Machine-learning estimates, not calculations

| formula | system | theory | binding energy (positive if they attract) (Bi_Si(+1) + Ni_i(0) → Bi_Si–Ni_i(+1)) [eV] |
|---|---|---|---|
| 3C-SiC | extra, interstitial nickel atom beside bismuth on the silicon site | ML-predicted HSE06 | 0.06 |